According to ML-r2SCAN, Zr5Ti7O24 [P2] has a shear modulus of 69 GPa.